Values estimated by a neural network for known or invented materials (not calculations)

Crystal, Space group, System, Functional, Remark, Result
Na3ScInCoS6, C2/m, temperature: 300, ML-r2SCAN, -, "average lattice thermal conductivity κL at room temperature without isotope scattering (Boltzmann transport equation, r2SCAN) 2.92 W/(m·K)"
NaCuF3, P-1, "Na and Cu on each other's sites, charge: 0", ML-r2SCAN, -, energy required to interchange two atoms on nearby lattice sites 1.17 eV
a-Al0.9Zr0.1O1.55/4H-SiC insulator-semiconductor interface, -, -, ML-r2SCAN with hybrid band edges, a learned potential made the glass; this method failed a lab check, CBO (insulator relative to the semiconductor) 1.16 eV
Hf3Zn3C (hafnium zinc carbide), Fd-3m, -, ML-r2SCAN, -, bulk modulus B 144 GPa